Formula  Symmetry  Functional  Remark  Result
strontium tin telluride (Sr₃SnTe₄)  R-3m  ML-r²SCAN  -  electronic permittivity by r2SCAN 7.58
amorphous P24Te76  -  ML-r2SCAN+rVV10  a learned potential made the glass  density 5.23 g/cm³
BaEu₄GaGe₇Rh₁₀  R3m  ML-r²SCAN  -  plasma frequency 2.25 eV
Dy₁₂Ge₅S₂₈  P1  ML-r2SCAN+rVV10  -  hole mass 3.6 m_e